Properties predicted by machine learning (not first-principles results).

* amorphous Si0.6Pr0.4O1.8–Si interface: ML-r2SCAN with hybrid band edges (remark: a learned potential made the glass; this method failed a lab check; 4f levels left out) barrier height for electrons going from Si to Si0.6Pr0.4O1.8 2.3 eV
* amorphous Si0.8La0.2O1.9–1L-MoSe2 interface: ML-r2SCAN with hybrid band edges (remark: a learned potential made the glass; this method failed a lab check) barrier height for electrons going from MoSe2 to Si0.8La0.2O1.9 2.5 eV
* amorphous HfO1.45N0.36–1L-MoSe2 interface: ML-r2SCAN with hybrid band edges (remark: a learned potential made the glass; this method failed a lab check) barrier height for electrons going from MoSe2 to Hf1O1.45N0.36 1.7 eV
* amorphous Hf2Nb2O9–1L-MoTe2 interface: ML-r2SCAN with hybrid band edges (remark: a learned potential made the glass; this method failed a lab check) barrier height for electrons going from MoTe2 to Hf2Nb2O9 0.4 eV